Estimates for ideal, clean interfaces

Within ML-estimated r²SCAN+rVV10, TaSe3(10-2) [P21/m] grown on Ag(110) [Fm-3m] is found to have an interfacial work of separation of 1.01 J/m².

Within ML-estimated r²SCAN+rVV10, Ti(0001) [P63/mmc] grown on SrHCl(001) [P4/nmm] (remark: this method failed a lab check: work of separation) is found to have an interfacial work of separation of 0.66 J/m².

Within ML-estimated r²SCAN+rVV10, Zr2Ni(110) [I4/mcm] grown on BaCO3(100) [Pnma] (remark: this method failed a lab check: work of separation) is found to have an interfacial work of separation of 1.26 J/m².

Ba2ZnN2(110) [I4/mmm] grown on GeO2(110) [P42/mnm] was studied in ML-estimated r²SCAN+rVV10, where its interfacial work of separation equals 1.05 J/m².

Within ML-estimated r²SCAN+rVV10, Nb2GaC(0001) [P63/mmc] grown on LuMg(111) [Pm-3m] is found to have an interfacial work of separation of 3.25 J/m².

Within ML-estimated r²SCAN+rVV10, CuRhO2(10-14) [R-3m] grown on PbCl2(100) [Pnma] is found to have an interfacial work of separation of 0.78 J/m².

YCuS2(100) [Pnma] grown on BaO2(110) [I4/mmm] was studied in ML-estimated r²SCAN+rVV10, where its interfacial work of separation equals 0.65 J/m².

the Ce(111)/PtSi(011) interface was studied in ML-estimated r²SCAN+rVV10 (remark: this method has passed no lab check, and failed one on pairs that react), where its interfacial work of separation equals 3.34 J/m².

Within ML-estimated r²SCAN+rVV10, P42/mnm RuO2(110) on I222 Ag2BaSnS4(001) (remark: this method failed a lab check: work of separation) is found to have an interfacial work of separation of 0.87 J/m².

Within ML-estimated r²SCAN+rVV10, I4/m Nb4N5(100) on I4/mcm CuAl2(110) is found to have an interfacial work of separation of 1.99 J/m².

Fm-3m Cu(111) on Pnma YCuS2(001) was studied in ML-estimated r²SCAN+rVV10 (remark: this method failed a lab check: work of separation), where its interfacial work of separation equals 0.87 J/m².

Within ML-estimated r²SCAN+rVV10, ThO2(111) [Fm-3m] grown on RbErO2(0001) [R-3m] is found to have an interfacial work of separation of 0.19 J/m².

Within ML-estimated r²SCAN+rVV10, RuAl(111) [Pm-3m] grown on WSe2(0001) [P63/mmc] (remark: this method failed a lab check: work of separation) is found to have an interfacial work of separation of 1.17 J/m².

Within ML-estimated r²SCAN+rVV10, Ti2AlC(0001) [P63/mmc] grown on Rh(111) [Fm-3m] is found to have an interfacial work of separation of 6.02 J/m².

Within ML-estimated r²SCAN+rVV10, AlGaN2(100) [Pmc21] [wurtzite (11-20)] grown on ZnO(10-10) [P63mc] is found to have an interfacial work of separation of 2.13 J/m².

Within ML-estimated r²SCAN+rVV10, NiSi(001) [Pnma] grown on CaNb2O4(011) [Pbcm] (remark: this method failed a lab check: work of separation) is found to have an interfacial work of separation of 2.51 J/m².

Within ML-estimated r²SCAN+rVV10, W5Si3(110) [I4/mcm] grown on SnSe2(0001) [P-3m1] (remark: this method failed a lab check: work of separation) is found to have an interfacial work of separation of 2.87 J/m².

Fm-3m Co(111) on C2/m Pt3Si(11-1) was studied in ML-estimated r²SCAN+rVV10, where its interfacial work of separation equals 3.92 J/m².

Within ML-estimated r²SCAN+rVV10, Mn2Au(103) [I4/mmm] grown on Cr3C(011) [Pnma] is found to have an interfacial work of separation of 3.85 J/m².

Within ML-estimated r²SCAN+rVV10, CoSi2(110) [Fm-3m] grown on NiSb(10-11) [P63/mmc] is found to have an interfacial work of separation of 2.79 J/m².

Within ML-estimated r²SCAN+rVV10, Ba2ZrO4(001) [I4/mmm] grown on PbSe(100) [Fm-3m] is found to have an interfacial work of separation of 0.9 J/m².

Within ML-estimated r²SCAN+rVV10, PdTe(0001) [P63/mmc] grown on Ni2Si(001) [Pnma] is found to have an interfacial work of separation of 2.95 J/m².

Within ML-estimated r²SCAN+rVV10, ZnCl2(010) [Pna21] grown on Cu2CdSiTe4(001) [I-42m] is found to have an interfacial work of separation of 0.55 J/m².

TiC(100) [Fm-3m] grown on Ca4Bi2O(001) [I4/mmm] was studied in ML-estimated r²SCAN+rVV10 (remark: this method failed a lab check: work of separation), where its interfacial work of separation equals 0.75 J/m².

ZrRh3(111) [Pm-3m] grown on LaZn5(0001) [P6/mmm] was studied in ML-estimated r²SCAN+rVV10, where its interfacial work of separation equals 3.88 J/m².

Within ML-estimated r²SCAN+rVV10, MoTe2(0001) [P63/mmc] grown on InAs(100) [F-43m] is found to have an interfacial work of separation of 0.33 J/m².

I4/mmm MoSi2(001) on C2/m TaTe2(20-1) was studied in ML-estimated r²SCAN+rVV10, where its interfacial work of separation equals 0.87 J/m².

Within ML-estimated r²SCAN+rVV10, WSi2(001) [I4/mmm] grown on HoTe(100) [Fm-3m] is found to have an interfacial work of separation of 1.78 J/m².

Immm Ti3B4(001) on Fd-3m LaMg2(110) was studied in ML-estimated r²SCAN+rVV10, where its interfacial work of separation equals 2.19 J/m².

TaC(100) [Fm-3m] grown on Pd13Te3(100) [Fd-3m] was studied in ML-estimated r²SCAN+rVV10, where its interfacial work of separation equals 2.89 J/m².

Within ML-estimated r²SCAN+rVV10, NiTe2(0001) [P-3m1] grown on BAs(111)B [F-43m] (remark: this method failed a lab check: work of separation) is found to have an interfacial work of separation of 1.29 J/m².

Ti(0001) [P63/mmc] grown on KF(100) [Fm-3m] was studied in ML-estimated r²SCAN+rVV10 (remark: this method failed a lab check: work of separation), where its interfacial work of separation equals 0.66 J/m².